Surrogate-model predictions

{"formula": "fluorite-type CaF2", "sg": "Fm-3m, no. 225", "case": "Mo_i migration, q = +3", "xc": "surrogate r2SCAN meta-GGA", "migration barrier [eV]": 2.58}
{"formula": "zinc-blende BAs", "sg": "F-43m, no. 216", "case": "vacancy-mediated zirconium diffusion on the boron sublattice, q = 0", "xc": "estimated r2SCAN meta-GGA", "migration barrier [eV]": 4.04}
{"formula": "α-quartz GeO2", "sg": "P3121, no. 152", "case": "Sb_i migration, q = +5", "xc": "ML-estimated r2SCAN meta-GGA", "migration barrier [eV]": 1.66}
{"formula": "Cu2O", "sg": "Pn-3m", "case": "C migration by the interstitial mechanism, cuprite, charge +4", "xc": "ML-estimated r2SCAN meta-GGA", "migration barrier [eV]": 1.28}